Estimates for ideal, clean interfaces

Q: What does ML-r2SCAN+rVV10 give for cubic NbN (100)/orthorhombic CaTi₂O₄ (001)?
A: The work of separation W_sep is 1.82 J/m2.

Q: What does ML-r2SCAN+rVV10 give for hexagonal ZrB₂ (0001)/tetragonal FePt (101)?
A: The work of separation W_sep is 4.64 J/m2.

Task: estimate the ML-r2SCAN+rVV10 result for hexagonal NbGe₂ (101̄0)/hexagonal Ta₄AlC₃ (0001).
Answer: work of separation W_sep 3.8 J/m2

Task: estimate the ML-r2SCAN+rVV10 result for cubic Pd₃Sn (100)/orthorhombic Sr₃P₄ (100) (remark: this method failed a lab check: work of separation).
Answer: work of separation W_sep 3.03 J/m2

Q: What does ML-r2SCAN+rVV10 give for PbF₂ (110) with a Pt (111) overlayer (remark: this method failed a lab check: a work of adhesion's change between two substrates)?
A: The work of separation W_sep is 0.68 J/m2.

Q: What does ML-r2SCAN+rVV10 give for P42/mmc PtS(112) on I4/mmm Ba2ZnN2(101)?
A: The work of separation W_sep is 1.22 J/m2.

Task: estimate the ML-r2SCAN+rVV10 result for tetragonal Ta₃B₂ (111)/cubic Co₂MnSi (111).
Answer: work of separation W_sep 4.81 J/m2

Task: estimate the ML-r2SCAN+rVV10 result for cubic TiN (100)/hexagonal GaS (0001) (remark: this method failed a lab check: work of separation).
Answer: work of separation W_sep 0.7 J/m2

Q: What does ML-r2SCAN+rVV10 give for cubic ZrW₂ (110)/cubic Cu₃Au (100)?
A: The work of separation W_sep is 4.43 J/m2.

Q: What does ML-r2SCAN+rVV10 give for tetragonal Ti₄O₅ (001)/tetragonal TiSb₂ (110)?
A: The work of separation W_sep is 1.67 J/m2.

Q: What does ML-r2SCAN+rVV10 give for P63/mmc Hf(10-11) on F-43m GaN(110) (remark: this method failed a lab check: work of separation)?
A: The work of separation W_sep is 3.67 J/m2.

Task: estimate the ML-r2SCAN+rVV10 result for tetragonal Cu₂CdSiTe₄ (001)/rhombohedral NaInS₂ (101̄4).
Answer: work of separation W_sep 0.44 J/m2

Task: estimate the ML-r2SCAN+rVV10 result for hexagonal TaB₂ (101̄1)/tetragonal TaNi₂ (112).
Answer: work of separation W_sep 4.43 J/m2

Task: estimate the ML-r2SCAN+rVV10 result for orthorhombic TiGe₂ (001)/cubic ScSb (100).
Answer: work of separation W_sep 1.52 J/m2

Q: What does ML-r2SCAN+rVV10 give for tetragonal RuO₂ (100)/cubic C (100) (remark: this method failed a lab check: work of separation)?
A: The work of separation W_sep is 5.27 J/m2.

Q: What does ML-r2SCAN+rVV10 give for cubic Ca (110)/orthorhombic Ba₂ZnAs₂ (110) (remark: this method failed a lab check: work of separation)?
A: The work of separation W_sep is 0.82 J/m2.

Q: What does ML-r2SCAN+rVV10 give for monoclinic Hf₂Te (001)/cubic LaPt₂ (110)?
A: The work of separation W_sep is 1.91 J/m2.

Task: estimate the ML-r2SCAN+rVV10 result for rhombohedral LaAlO₃ (011̄2)/tetragonal CaZnF₄ (001).
Answer: work of separation W_sep 1.79 J/m2

Task: estimate the ML-r2SCAN+rVV10 result for Fd-3m LaRh2(100) on P6322 Ni3N(0001).
Answer: work of separation W_sep 3.37 J/m2

Q: What does ML-r2SCAN+rVV10 give for cubic CaF₂ (111)/monoclinic ZnWO₄ (110)?
A: The work of separation W_sep is 0.8 J/m2.

Q: What does ML-r2SCAN+rVV10 give for tetragonal MgF₂ (100)/tetragonal CdSnAs₂ (101)?
A: The work of separation W_sep is 0.29 J/m2.

Q: What does ML-r2SCAN+rVV10 give for Pnnm CrB4(100) on P21/c Pd7Se2(001)?
A: The work of separation W_sep is 4.06 J/m2.

Task: estimate the ML-r2SCAN+rVV10 result for orthorhombic MoP₂ (021)/trigonal ZrSe₂ (0001) (remark: this method failed a lab check: work of separation).
Answer: work of separation W_sep 0.44 J/m2

Q: What does ML-r2SCAN+rVV10 give for orthorhombic ZrSi (010)/rhombohedral InF₃ (101̄4) (remark: this method failed a lab check: work of separation)?
A: The work of separation W_sep is 1.1 J/m2.

Q: What does ML-r2SCAN+rVV10 give for cubic Ge (110)/orthorhombic LaGaO₃ (001)?
A: The work of separation W_sep is 1.18 J/m2.

Task: estimate the ML-r2SCAN+rVV10 result for tetragonal PdHg (101)/cubic V₃Sn (110).
Answer: work of separation W_sep 3.39 J/m2

Q: What does ML-r2SCAN+rVV10 give for Fd-3m LuIr2(100) on Pnma GeSe(001) (remark: this method failed a lab check: work of separation)?
A: The work of separation W_sep is 2.22 J/m2.

Task: estimate the ML-r2SCAN+rVV10 result for cubic NbC (100)/tetragonal In (110).
Answer: work of separation W_sep 1.01 J/m2

Task: estimate the ML-r2SCAN+rVV10 result for 4H SiC (0001)B/orthorhombic AlGaN₂ (010) [wurtzite (10-10)].
Answer: work of separation W_sep 3.24 J/m2

Task: estimate the ML-r2SCAN+rVV10 result for cubic Al (111)/monoclinic LaTaO₄ (001) (remark: this method failed a lab check: work of separation).
Answer: work of separation W_sep 0.76 J/m2

Q: What does ML-r2SCAN+rVV10 give for orthorhombic Cu₂SnTe₃ (010)/tetragonal ZrSiO₄ (100) (remark: this method failed a lab check: work of separation)?
A: The work of separation W_sep is 0.52 J/m2.

Q: What does ML-r2SCAN+rVV10 give for trigonal Er₂O₂Se (011̄1)/cubic BaO (100)?
A: The work of separation W_sep is 0.73 J/m2.